# Neural-network predictions for possibly hypothetical materials

With ML-r²SCAN, we obtain for Ti3Re2Cu [P4/mmm] an average imaginary part of the interband relative permittivity (800–2500 nm) of 33.7.
With ML-r²SCAN, we obtain for Ca2Rh5Al2Sb [P4/mbm] an average imaginary part of the interband relative permittivity (800–2500 nm) of 30.6.